Machine-learning estimates for materials that may not exist

Compound  Symmetry  Method  Modulus of rigidity [GPa]
orthorhombic Ta$_{4}$TiNb$_{4}$  Cmme  ML-r²SCAN  42.8
Ca3GaN3  P21/c  ML-r²SCAN  53